formula	space group	functional	remark	result
AuPb2/germanium(100) interface	-	ML-r2SCAN with HSE06 band edges	this method failed a lab check	ΦBn 0.67 eV
ZrLaON glass (26.5 at.% Zr, 11.4 at.% La, 45.9 at.% O and 16.1 at.% N)	-	ML-r2SCAN+rVV10	a learned potential made the glass	ΔEf -3.14 eV per atom
NdK3Si2O7	P-1, #2	ML-r2SCANh	without LO-TO splitting	highest phonon wavenumber at q = 0 (without LO–TO splitting) 1052 cm^-1
Si-B-Zr-O glass (cation ratio Si:B:Zr = 81:13:6)	-	ML-r2SCAN+rVV10	a learned potential made the glass	modulus of elasticity 58 GPa